ML-HSE06+SOC gives a MgS₁₋ₓSeₓ (x = 0.875)/In₀.₁₈₇₅Al₀.₂₅Ga₀.₅₆₂₅P heterostructure, pseudomorphic on InP(001) (remark: this method failed a lab check) a band offset VBM(MgS₀.₁₂₅Se₀.₈₇₅) − VBM(In₀.₁₈₇₅Al₀.₂₅Ga₀.₅₆₂₅P) of -1.53 eV.

ML-r2SCAN gives the neutral indium vacancy in orthorhombic MgAl₁₄In in Amm2 (in the indium-rich limit) a formation energy of 0.25 eV.

ML-r2SCAN gives orthorhombic Rh₆PdPt₅ in Immm a bare plasma frequency ωpl of 6.42 eV.

ML-HSE06+SOC predicts that an AlP/AlₓGa₁₋ₓP (x = 0.5) heterostructure, pseudomorphic on GaAs(001) (remark: this method failed a lab check) has a band offset VBM(AlP) − VBM(Al₀.₅Ga₀.₅P) of -0.31 eV.

ML-r2SCAN gives orthorhombic Y₆Al₆Zn₃Ge₄PtRh₄ in Cmm2 a bare plasma frequency ωpl of 2.96 eV.

ML-r2SCAN gives monoclinic Sc₆Ag₃Sn in P2₁/m a bare plasma frequency ωpl of 1.55 eV.

ML-r2SCAN predicts that tetragonal Pt₂CuZn₅ in I4/mmm (remark: without LO-TO splitting) has a maximum zone-center phonon frequency (no LO-TO splitting) of 229 cm^-1.

ML-r2SCAN gives Hf3Ag2 in I4/mmm a rigidity modulus of 50 GPa.

ML-RPBE gives the (101̄0) surface plane of trigonal GaFe₂O₆ in P321 a ΔE_Cl (RPBE) of 0.53 eV.

ML-r2SCAN gives monoclinic Zr₄N₅ in C2/m a r2SCAN plasma frequency of 2.93 eV.

ML-r2SCAN+rVV10 predicts that the (130) surface plane of orthorhombic Ti₄ZnC₂ in Cmcm has a workfunction of 4.12 eV.

ML-r2SCAN predicts that the (201) surface plane of monoclinic Sr₂Zn₃Ga in Cm has an E_ads of OH (r2SCAN) of -1.87 eV.

ML-r2SCAN+rVV10 predicts that SnN2O6 in P21/m (remark: without LO-TO splitting) has a maximum zone-center phonon frequency (no LO-TO splitting) of 1537 cm^-1.

ML-HSE06 gives a fluorine substitutional on selenium in tetragonal NaInGeSe₄ in I4̄ (remark: further charges may be stable) an acceptor ionization energy (0/-) of 1.59 eV.

ML-r2SCAN gives the (112) surface plane of orthorhombic Co₃AuAl₄ in Pmmm a surface energy γ of 1.74 J/m2.

ML-r2SCAN predicts that tetragonal Ti₄Nb₃Ga₉ in P4/mmm has a formation energy of -0.45 eV atom⁻¹.

ML-r2SCAN predicts that a neutral Ge vacancy in Si3Ge in P-4m2 (Ge-rich) has a formation energy of 3.73 eV.

ML-HSE06+SOC gives an AlₓGa₁₋ₓAs (x = 0.8125)/AlₓGa₁₋ₓAs (x = 0.875) heterostructure, pseudomorphic on GaAs(001) (remark: this method failed a lab check) a band offset VBM(Al₀.₈₁₂₅Ga₀.₁₈₇₅As) − VBM(Al₀.₈₇₅Ga₀.₁₂₅As) of 0.04 eV.

ML-r2SCAN+rVV10 with HSE06 band edges predicts that a VTe₂ contact to ML TiS₃ (remark: this method failed a lab check) has an n-type SBH of 0.36 eV.

ML-r2SCAN predicts that Cu2Mg7Zn19Te27 in Imm2 has a r2SCAN-calculated ε_inf of 7.18.

ML-r2SCAN+rVV10 with HSE06 band edges predicts that Ta₂C(011̄1)/Ca₃Ti₂O₇(100) (remark: this method failed a lab check) has an n-type SBH of 0.17 eV.

ML-r2SCAN gives the Er₃Si₅–CdS(101̄0) interface a specific interfacial energy of -0.98 J/m2.

ML-r2SCAN+rVV10 gives glassy (SiO₂)₀.₈₄₄(In₂O₃)₀.₁₅₆ (remark: a learned potential made the glass) a Young modulus of 68 GPa.

ML-HSE06 predicts that monoclinic MnTi₃O₇ in Cm (remark: without LO-TO splitting) has a maximum zone-center phonon frequency (no LO-TO splitting) of 809 cm^-1.

ML-HSE06+SOC gives CdS/Al0.8125Ga0.1875As0.375Sb0.625 on GaAs(001) (remark: this method failed a lab check) a band offset CBM(Al₀.₈₁₂₅Ga₀.₁₈₇₅As₀.₃₇₅Sb₀.₆₂₅) − CBM(CdS) of 0.78 eV.

ML-r2SCAN+rVV10 with HSE06 band edges gives YF₃(010) covered by Sr₂In₂O₅(100) a band offset VBM(Sr₂In₂O₅) − VBM(YF₃) of 4.83 eV.

ML-r2SCAN gives the neutral nitrogen vacancy in monoclinic Ba₂Fe₂Ge₂N in C2/m (in the nitrogen-rich limit) a formation energy of 2.54 eV.

ML-r2SCAN+rVV10 gives glassy (GeO₂)₀.₆₆₇(Nb₂O₅)₀.₁₃(SiO₂)₀.₂₀₃ (remark: a learned potential made the glass) a Young modulus of 49.4 GPa.

ML-r2SCAN+rVV10 gives the (203̄) surface plane of monoclinic Ba₉La₂S₁₂ in C2/m (from the bulk band edges) an IP of 4.78 eV.

an ML model of an optimally tuned hybrid with spin-orbit coupling gives orthorhombic Sn(N₃)₂ in Fddd an estimated electronic band gap of 4.12 eV.

ML-r2SCAN gives crystalline Nb3Ca on amorphous SiO2 (remark: a learned potential made the glass; this method failed a lab check) an effective work function of 3.13 eV.

an ML model of a dielectric-dependent hybrid+SOC predicts that a β-Al₁.₂₅In₀.₅Ga₀.₂₅O₃/β-(AlₓGa₁₋ₓ)₂O₃ (x = 0.375) heterostructure, pseudomorphic on β-Al₁.₅In₀.₂₅Ga₀.₂₅O₃(2̄01) (remark: this method failed a lab check) has a band offset CBM(β-Al₀.₇₅Ga₁.₂₅O₃) − CBM(β-Al₁.₂₅In₀.₅Ga₀.₂₅O₃) of 0.03 eV.